Estimates for ideal, clean interfaces

Fm-3m CaSe(100)/Pm-3m CsPbCl3(100) junction | surrogate r2SCAN+rVV10 | work of separation W_sep: 0.6 J/m2